Formula	Symmetry	Method	α_dir(589 nm) [per μm]
orthorhombic Nd(SeO3)F	Pnma	ML-r2SCAN shifted to the HSE06 gap	0.0
rhombohedral Tl2SrMo2O8	R-3m	ML-r2SCAN shifted to the HSE06 gap	0.0